A fitted model's guesses for possibly hypothetical materials

Au(111) on CeO2(110) (fluorite structure) | ML-r2SCAN+rVV10 with HSE06 band edges | Schottky barrier height for electrons: 1.52 eV
Bi (0001) coating on rock salt-type ScN (001) | ML-r2SCAN+rVV10 with HSE06 band edges | Schottky barrier height for electrons: 0.30 eV
Ta (110) coating on pseudobrookite-type Ta₃N₅ (011) | ML-r2SCAN+rVV10 with HSE06 band edges | Schottky barrier height for electrons: 0.20 eV
Ni (111) coating on thortveitite-type Sc₂Si₂O₇ (111) | ML-r2SCAN+rVV10 with HSE06 band edges | Schottky barrier height for electrons: 2.29 eV
Re (0001) coating on wurtzite-type BeO (101̄0) | ML-r2SCAN+rVV10 with HSE06 band edges | Schottky barrier height for electrons: 5.35 eV
Cu₃Au (111) coating on antifluorite-type Na₂O (110) | ML-r2SCAN+rVV10 with HSE06 band edges | Schottky barrier height for electrons: 1.08 eV
Ga(010) on Y2SiO5(001) (X2 oxyorthosilicate structure) | ML-r2SCAN+rVV10 with HSE06 band edges | Schottky barrier height for electrons: 3.02 eV
Ru (0001) coating on Zr-terminated orthorhombic perovskite-type CaZrO₃ (010) | ML-r2SCAN+rVV10 with HSE06 band edges | Schottky barrier height for electrons: 2.37 eV
Sn (100) coating on orthorhombic perovskite-type SrSnO₃ (001) | ML-r2SCAN+rVV10 with HSE06 band edges | Schottky barrier height for electrons: 0.21 eV
Co (0001) coating on Sr-terminated orthorhombic perovskite-type SrZrO₃ (010) | ML-r2SCAN+rVV10 with HSE06 band edges | Schottky barrier height for electrons: 1.76 eV
Pt(111) on TiO2(001) (anatase structure) | ML-r2SCAN+rVV10 with HSE06 band edges | Schottky barrier height for electrons: 0.76 eV
TiN (001) coating on cubic perovskite-type KTaO₃ (110) | ML-r2SCAN+rVV10 with HSE06 band edges | Schottky barrier height for electrons: -0.65 eV